crystalline Pb₃MoC₄/amorphous HfO₂ interface, with 4.5 O/nm² at the interface | ML-DFT (r2SCAN) (remark: a learned potential made the glass) | work per unit area to separate the interface without relaxation: 2.35 J m-2